Machine-learning estimates, not calculations

Within ML-predicted r2SCAN+rVV10, iron(100) (Im-3m) on molybdenum dioxide (101) (P4_2/mnm) is found to have a work of separation (WoS) of 2.64 J m⁻².

Within ML-predicted r2SCAN+rVV10, strontium pyroborate (100) (P2_1/c) on OsAs2(010) (Pnnm) is found to have a work of separation (WoS) of 0.41 J m⁻².